Mo(110) on top of Sr-terminated SrSnO3(010) by ML-r²SCAN+rVV10 with HSE06 band edges -> Schottky barrier Φn -0.13 eV
Ir(001) on top of Hf-terminated SrHfO3(010) by ML-r²SCAN+rVV10 with HSE06 band edges -> Schottky barrier Φn 3.06 eV
Al3Sc(111) on top of AlPO4(10−12) by ML-r²SCAN+rVV10 with HSE06 band edges -> Schottky barrier Φn 2.42 eV
Co(0001) on top of AlF3(11−20) by ML-r²SCAN+rVV10 with HSE06 band edges -> Schottky barrier Φn 2.21 eV